Estimates, from a fitted model

For each compound: ML-estimated lattice thermal conductivity [W m⁻¹ K⁻¹]; ML-estimated coefficient of thermal expansion [10⁻⁶/K]
Mn5Si0.03Ge2.97 [P63/mcm] | 3.96 15.3
GdCoSn | 3.57 13.1
Sr0.6Eu0.4Cd2Sb2 | 0.91 16.9
Ce0.91Mn0.24Fe3.76O11.97 | 3.78 8.6
YbPrMnSnO5 | 2.54 9.1
Bi0.4Ho1.6Se3 | 1.19 12.7
SmNi12Fe4 | 7.0 11.1
SnSbTe3 | 0.57 17.0
KHfAgTe3 | 0.59 20.7
InVFe2 | 11.5 11.6
P2S5 (phosphorus(V) sulfide) | 2.89 20.0
Fe6Ni23 | 19.2 12.0
Sr11Cd6As12 | 1.37 14.6
KLiCr2PtS6 | 3.83 17.5
LuNi0.9Co0.1Sb | 4.02 11.1
HoPdPt | 3.32 11.3